ML-r²SCAN+rVV10 gives Pnma Ni2Si(100) on I4/mmm Sr2TiO4(001) a shortest distance across the interface of 1.8 Å.

ML-r²SCAN+rVV10 gives InGaSb$_{2}$(100) [zincblende (110)] on a hexagonal GaN(11$\bar{2}$0) substrate a shortest distance across the interface of 2.0 Å.

ML-r²SCAN+rVV10 gives Pnma YF3(010) on P63mc CdSe(0001)B, fit 2 a shortest distance across the interface of 2.4 Å.

ML-r²SCAN+rVV10 predicts that MoO$_{3}$(100) on an orthorhombic BaTiO$_{3}$(010) substrate has a shortest distance across the interface of 2.5 Å.

ML-r²SCAN+rVV10 predicts that SrTe(100) on a tetragonal BaTiO$_{3}$(100) substrate, lattice match 2 has a shortest distance across the interface of 2.6 Å.

ML-r²SCAN+rVV10 gives ZrGeO$_{4}$(001) on a cubic CdS(110) substrate a shortest distance across the interface of 2.4 Å.

ML-r²SCAN+rVV10 gives CsF(100) on a Ge$_{2}$Sb$_{2}$Te$_{5}$(0001) substrate a shortest distance across the interface of 3.7 Å.

ML-r²SCAN+rVV10 gives HfTe$_{3}$(001) on a hexagonal MgO(11$\bar{2}$0) substrate a shortest distance across the interface of 3.1 Å.

ML-r²SCAN+rVV10 gives TaVO$_{5}$(101) on a SrMg$_{2}$Bi$_{2}$(10$\bar{1}$1) substrate a shortest distance across the interface of 1.9 Å.

ML-r²SCAN+rVV10 gives NiB(010) on a SrO$_{2}$(001) substrate a shortest distance across the interface of 1.9 Å.

ML-r²SCAN+rVV10 gives MoP(10$\bar{1}$0) on a rhombohedral Al$_{2}$O$_{3}$(01$\bar{1}$2) substrate a shortest distance across the interface of 1.7 Å.

ML-r²SCAN+rVV10 predicts that HgI$_{2}$(001) on a KBr(100) substrate has a shortest distance across the interface of 3.6 Å.